# ML estimates for possibly hypothetical materials

Crystal; Space group; System; Method; Remark; Result
NaSbO3–YScO3 heterointerface (substrate: NdGaO3(001)); -; -; an ML model of a dielectric-dependent hybrid + SOC; this method failed a lab check; Ev(NaSbO3) - Ev(YScO3) -0.99 eV
NdAuTiO5; P1; -; ML-r2SCAN; 4f levels left out; predicted Eg 1.72 eV
NaCu2Se2; I4/mmm; -; ML-r2SCAN; -; modulus of rigidity (G) 16.3 GPa
(001)-oriented triclinic C12H22O4 surface; P-1; -; ML-r²SCAN+rVV10; -; ionisation energy 5.31 eV
rhombohedral Hf2B2C; R-3m; -; ML-PBEsol; -; bulk resistivity at room temperature 6.3 μΩ-cm
AlSb/In0.125Ga0.875Sb on MgS0.5Te0.5(110); -; -; ML-HSE06 + SOC; this method failed a lab check; Ec(In0.125Ga0.875Sb) - Ec(AlSb) -0.29 eV
monoclinic Ca6Ag2O; P21/c; -; ML-r2SCAN; -; intraband plasma frequency 2.56 eV
monoclinic AuPbW2O8; P2/c; -; an ML model of an optimally tuned hybrid with spin-orbit coupling; -; predicted Eg 2.70 eV
rhombohedral MoSe2; R3m; Zr-for-Mo substitution; ML-DD-RSH-CAM; further charges may be stable; acceptor level (−1/0) above Ev 0.13 eV
orthorhombic NbO(AsO4); P212121; Nb on the As site; ML-DD-RSH-CAM; further charges may be stable; donor level (0/+1) above Ev 2.29 eV
(010)-oriented orthorhombic AlGa4Sb5 surface; Imm2; -; ML-r2SCAN; -; surface energy σ 0.55 J/m²
orthorhombic MgV2O6; Pnma; at T = 300 K; ML-r²SCAN+U; -; lattice thermal conductivity without isotope scattering 4.7 W/m-K